Approximate values: calculated results with some random noise added.

What does approximate HSE06 give for the metastable charge-state transition level (-1/0) under the CBM of a complex of an Al atom occupying a Si lattice site and an O atom occupying a N lattice site in β-trisilicon tetranitride (P63/m)? 0.69 eV.
For a complex of an Al atom occupying a Zr lattice site and a N atom occupying an O lattice site in monoclinic zirconium oxide, the approximate HSE06 metastable charge-state transition level (+1/+2) under the CBM is 2.70 eV.
When a complex of an O atom occupying a N lattice site and a P atom occupying a Si lattice site in beta-trisilicon tetranitride is treated with approximate HSE06, the metastable charge-state transition level (-2/-1) under the CBM is about 1.5 eV.
Checked the approximate HSE06 metastable charge-state transition level (0/+1) under the CBM for Ti on Hf's site next to a vacancy of Hf in HfO2 (Pca21) (remark: the host may rearrange around Ti_Hf–v_Hf(0); Ti_Hf–v_Hf can rearrange into a lower defect) and got 5.29 eV.
The approximate HSE06 number for the metastable charge-state transition level (-3/-2) under the CBM of a complex of a Ca atom occupying a La lattice site and an Al-site vacancy in rhombohedral lanthanum aluminum oxide is 4.1 eV.
When a complex of a Mg atom occupying a Zn lattice site and an In-site vacancy in InGaZnO4 (indium gallium zinc oxide) (P2/m, an ordered alloy) (remark: the host may rearrange around Mg_Zn–v_In(0); Mg_Zn–v_In can rearrange into a lower defect) is treated with approximate HSE06, the metastable charge-state transition level (-1/0) under the CBM is about 2.15 eV.
Approximate HSE06 puts the metastable charge-state transition level (0/+1) under the CBM for Al on Ga's site next to a vacancy of Zn in InGaZnO4 (P2/m, an ordered alloy) (remark: the host may rearrange around Al_Ga–v_Zn(+1); a lower state of Al_Ga–v_Zn(+1) may be missing; the host may rearrange around Al_Ga–v_Zn(0); Al_Ga–v_Zn can rearrange into a lower defect) at about 2.3 eV.
The entry for a complex of a B atom occupying a Si lattice site and O in an interstitial position in β-trisilicon tetranitride (remark: the host may rearrange around B_Si–O_i(-3); B_Si–O_i can rearrange into a lower defect) records the approximate HSE06 metastable charge-state transition level (-3/-2) under the CBM as about 3.43 eV.
If approximate HSE06 is used for Ge on La's site next to a vacancy of La in hexagonal La2O3 (P-3m1) (remark: some electrons of Ge_La–v_La(-6) may be the host's own; Ge_La–v_La(-6) may not be converged; Ge_La–v_La can rearrange into a lower defect; the host may rearrange around Ge_La–v_La(-6)), the resulting metastable charge-state transition level (-6/-5) under the CBM is about 1.19 eV.
We consider a complex of an Al atom occupying a Si lattice site and a C atom occupying an O lattice site in quartz (silicon(IV) oxide) (P3221) (remark: Al_Si–C_O(-1) is lower with its parts further apart), for which the approximate HSE06 metastable charge-state transition level (-2/-1) under the CBM is 1.65 eV.
At the approximate HSE06 level, the metastable charge-state transition level (-1/0) under the CBM for Al on Si's site next to As on Si's site in α-quartz SiO2 (P3221) is 1.8 eV.
For a system consisting of a N atom occupying an O lattice site in rutile tin(IV) oxide (P42/mnm), the approximate HSE06 metastable charge-state transition level (+2/+3) under the CBM is about 2.1 eV.
Turning to N on O's site next to interstitial H in monoclinic ZrO2 (P21/c) (remark: N_O–H_i(+5) may not be converged), the approximate HSE06 metastable charge-state transition level (+4/+5) under the CBM amounts to 3.6 eV.
For the metastable charge-state transition level (0/+1) under the CBM for a complex of a F atom occupying an O lattice site and a N atom occupying an O lattice site in monoclinic zirconium oxide (P21/c), the approximate HSE06 value is about 3.88 eV.
